Surrogate-model predictions

Formula  Functional  Remark  Work of separation [J/m²]
P-4m2 CdZnTe2(112) [zincblende (110)] on Pnma GeS(001)  ML-estimated r²SCAN+rVV10  -  0.24
tetragonal NbAs(101)/trigonal HfSe<sub>2</sub>(0001) interface  ML-estimated r²SCAN+rVV10  this method failed a lab check: work of separation  0.51
B2 LiTl(100)/β-Co(100) interface  ML-estimated r²SCAN+rVV10  -  2.4
D8m W<sub>5</sub>Si<sub>3</sub>(110)/face-centered cubic Pb(110) interface  ML-estimated r²SCAN+rVV10  -  2.08
body-centered cubic Mo(100)/cubic LaRh<sub>2</sub>(110) interface  ML-estimated r²SCAN+rVV10  -  4.21
monoclinic ZrTe<sub>3</sub>(001)/rhombohedral MoB<sub>2</sub>(10-14) interface  ML-estimated r²SCAN+rVV10  -  1.13
hexagonal Ti<sub>2</sub>GaC(10-10)/CrB-type TaB(010) interface  ML-estimated r²SCAN+rVV10  -  4.65
Ru(0001)/CaWO<sub>4</sub>(112) (scheelite type)  ML-estimated r²SCAN+rVV10  this method failed a lab check: a work of adhesion's change between two substrates  0.94
cubic TiN(100)/3C-Ag(111) interface  ML-estimated r²SCAN+rVV10  -  1.3
rhombohedral Pd<sub>20</sub>Te<sub>7</sub>(01-12)/tetragonal Ta<sub>2</sub>B(101) interface  ML-estimated r²SCAN+rVV10  -  3.96
orthorhombic TiGe<sub>2</sub>(111)/orthorhombic CaTi<sub>2</sub>O<sub>4</sub>(010) interface  ML-estimated r²SCAN+rVV10  -  1.63
P63/mmc Tl(10-11) on P63/mmc Ti(0001)  ML-estimated r²SCAN+rVV10  -  2.17
tetragonal YSi<sub>2</sub>(001)/cubic InAs(100) interface  ML-estimated r²SCAN+rVV10  this method failed a lab check: work of separation  1.55
tetragonal InGaP<sub>2</sub>(100) [zincblende (110)]/orthorhombic LaGaO<sub>3</sub>(001) interface  ML-estimated r²SCAN+rVV10  -  1.42
cubic CdSe(110)/trigonal CuScS<sub>2</sub>(11-20) interface  ML-estimated r²SCAN+rVV10  -  0.54
P6/mmm TiB2(10-11) on Pm-3m YAg(111)  ML-estimated r²SCAN+rVV10  -  2.57
P63/mmc Co(10-11) on Pm-3m HoMg(110)  ML-estimated r²SCAN+rVV10  -  3.29
I4/mcm TiSb2(110) on P42/ncm AuBr(001)  ML-estimated r²SCAN+rVV10  this method failed a lab check: work of separation  0.96
A15 W(111)/tetragonal Nb<sub>3</sub>Si<sub>2</sub>(110) interface  ML-estimated r²SCAN+rVV10  -  5.55
rhombohedral Ba<sub>2</sub>PCl(10-14)/orthorhombic Te<sub>2</sub>SO<sub>7</sub>(010) interface  ML-estimated r²SCAN+rVV10  -  0.56
tetragonal Ta<sub>2</sub>Ni(110)/full-Heusler Co<sub>2</sub>MnSn(100) interface  ML-estimated r²SCAN+rVV10  -  5.21
Im-3m Cr(110) on F-43m CdSe(100)  ML-estimated r²SCAN+rVV10  this method failed a lab check: work of separation  1.91
cubic LaPb<sub>3</sub>(100)/monoclinic ScTaO<sub>4</sub>(010) interface  ML-estimated r²SCAN+rVV10  this method failed a lab check: work of separation  1.21
hcp Er(10-10)/cubic YB<sub>12</sub>(100) interface  ML-estimated r²SCAN+rVV10  -  3.94